This document contains no calculations or measurements, only machine-learned estimates of what each named method would give. Some random noise has been added.

The segregation energy per atom (most stable interface position minus a position inside the semiconductor) obtained with surrogate r2SCAN for the Ag_i defect at the CaAl2/Si(001) interface (remark: an idealized interface) is -2.8 eV.
The entry for substitutional S at an interface site in the TiNi2Ga/Si(111) stack (remark: an idealized interface) records the surrogate r2SCAN segregation energy (energy change on moving the dopant from inside the semiconductor to its most stable interface site) as -1.4 eV.
Within the surrogate r2SCAN approximation, the segregation energy (minimum dopant energy over interface sites minus its energy within the semiconductor) for interstitial Ru at the junction of Ta and Si(110) (remark: an idealized interface) takes the value -3.08 eV.
Method: surrogate r2SCAN; property: dopant segregation energy; structure: Zn on the Si sublattice sitting between the NbPt2 (relaxed from COD 1523673) film and the Si(111) surface (remark: an idealized interface); value: -1.3 eV.
Turning to the Hf3Si2/Ge(111) interface with the Pd interstitial (remark: an idealized interface), the surrogate r2SCAN segregation energy (dopant energy at the best interface site minus that inside the semiconductor) amounts to -2.4 eV.
Using surrogate r2SCAN, we find that the best-site segregation energy (interface minus semiconductor interior) for a single Hf interstitial placed at the V3Ge-on-SiGe(110) interface (remark: an idealized interface) is -2.99 eV.
With exchange and correlation described by surrogate r2SCAN, the solute segregation energy (energy with the dopant at its preferred interface site less that with it in the semiconductor) for a substitutional S atom at the buried interface of MoSi2-covered Ge(110) (remark: an idealized interface) is -2.8 eV.
The entry for the Ta_i defect placed at the Cr-on-Si(111) interface (remark: an idealized interface) records the surrogate r2SCAN dopant segregation energy (best interface site relative to the semiconductor interior, negative if the interface is preferred) as about -3.3 eV.
Modelling the AuGa/Ge(110) interface with a substitutional In atom (remark: an idealized interface) with surrogate r2SCAN, one finds that the segregation energy (best interface site versus semiconductor bulk, negative values favour pile-up) is -0.2 eV.
Within the surrogate r2SCAN approximation, the dopant segregation energy for interstitial Au sitting between the Rh2Sn film and the Si(111) surface (remark: an idealized interface) takes the value about -2.21 eV.
For a system consisting of Te at a site normally held by Ge placed at the a-AlLaO3-on-Ge(001) interface (remark: an idealized interface; a learned potential made the glass), the surrogate r2SCAN minimum segregation energy (interface minus semiconductor interior, at the most favourable site) is -0.73 eV.
